Machine-learning estimates, not calculations

cubic YRh2(111)/hexagonal ZrB2(10-11) interface | estimated r²SCAN+rVV10 | interfacial work of separation: 3.6 J m-2
cubic CoSi2(111)/trigonal BaMg2P2(0001) interface | estimated r²SCAN+rVV10 (remark: this method failed a lab check: work of separation) | interfacial work of separation: 1.4 J m-2
tetragonal CrO2(110)/orthorhombic PtO2(010) interface | estimated r²SCAN+rVV10 (remark: this method failed a lab check: work of separation) | interfacial work of separation: 0.9 J m-2
trigonal PtSe2(0001)/cubic AlP(111)A interface | estimated r²SCAN+rVV10 (remark: this method failed a lab check: work of separation) | interfacial work of separation: 0.7 J m-2
I-43m Pd16S7(110) on Im-3m W(110) | estimated r²SCAN+rVV10 | interfacial work of separation: 4.2 J m-2
B-terminated MgB2(10−14) (aluminium diboride type)–Pt(001) interface | estimated r²SCAN+rVV10 (remark: this method has passed no lab check, and failed one on pairs that react) | interfacial work of separation: 4.3 J m-2
NbC(110) (rock salt type)–Rh(001) interface | estimated r²SCAN+rVV10 (remark: this method has passed no lab check, and failed one on pairs that react) | interfacial work of separation: 5.1 J m-2
cubic InAs(110)/tetragonal AgGaSe2(101) interface | estimated r²SCAN+rVV10 | interfacial work of separation: 0.6 J m-2
hexagonal Re(0001)/orthorhombic LiC(101) interface | estimated r²SCAN+rVV10 (remark: this method failed a lab check: work of separation) | interfacial work of separation: 2.2 J m-2
cubic V(100)/orthorhombic Ta5B6(111) interface | estimated r²SCAN+rVV10 | interfacial work of separation: 4.7 J m-2
tetragonal NbP(101)/tetragonal NbIr(100) interface | estimated r²SCAN+rVV10 | interfacial work of separation: 4.3 J m-2
rhombohedral Al4C3(0001)/trigonal SnSe2(0001) interface | estimated r²SCAN+rVV10 | interfacial work of separation: 0.4 J m-2
ZnWO4(010) (wolframite type)–Mg(0001) interface | estimated r²SCAN+rVV10 (remark: this method failed a lab check: a work of adhesion's change between two substrates) | interfacial work of separation: 1.1 J m-2
rhombohedral NiS(02-21)/SiO2(001) [P41212] interface | estimated r²SCAN+rVV10 (remark: this method failed a lab check: work of separation) | interfacial work of separation: 1 J m-2
cubic Ra(100)/hexagonal HfB2(11-20) interface | estimated r²SCAN+rVV10 | interfacial work of separation: 2 J m-2
hexagonal Os(10-11)/cubic ScSb(100) interface | estimated r²SCAN+rVV10 | interfacial work of separation: 2.9 J m-2